Estimates, from a fitted model

# ML-estimated energy gap [eV]; ML-estimated shear modulus [gigapascals]; ML-estimated bulk modulus [GPa]; ML-estimated enthalpy of formation [eV/at.]
GdTm₃S₆: 2.1 36.7 80 -2.34
Bi₀.₂Au₀.₈I₃: 1.0 6.5 14.3 -0.14
Sr₂Ni₀.₆₃Zn₀.₃₇SO₆: 4.4 40.0 98 -2.44
Cs₂Ca₃Cr₄O₁₆: 2.4 17.1 30.7 -2.31
RbTa3Se2O12: 3.9 37.8 63 -2.29
Cu₁.₇₈Zn₀.₂₂O: 2.1 15.8 112 -0.66
PrCuTe₂: 0.9 27.7 55 -1.11
Ge0.96Fe0.04Te: 0.67 20.8 37.0 -0.20
RbBaAsSe₄ (Pnma, orthorhombic): 2.0 8.9 18.5 -1.10
Ag₂ZrSeO₆: 2.8 28.7 99 -1.50
Sn₄SeI₆: 1.9 9.8 20.1 -0.46
RbErSiS4: 3.6 16.1 28.5 -1.66
K1.6Na0.4O: 3.1 16.1 35.4 -1.32
Cs2LiAsSe4: 1.9 6.6 16.2 -0.95
Li0.73Ag0.27AlSe2: 3.3 18.3 43.8 -1.13
RbSrB₅O₉: 4.4 25.8 40.3 -2.77
K₂AgGeSe₄: 1.9 10.2 20.2 -0.78
BaCuOF: 3.1 22.0 63 -2.48
Ce₃Cu₈P₇O₃₀: 2.6 41.9 82 -2.29
Sr₃InCrO₆: 2.6 66 131 -2.73
BaCdSiSe₄ (Ama2, orthorhombic): 3.0 16.5 33.1 -1.20
MgO₆Sr₂Te: 4.3 80 140 -2.66
YMg₃P₃: 1.5 43.1 63 -1.08
RbZn₂Al₀.₆B₀.₄Br₂O₃: 5.8 14.3 29.1 -2.08